Estimates, from a fitted model

# ML-estimated work function [eV]
YGe$_6$, 4.4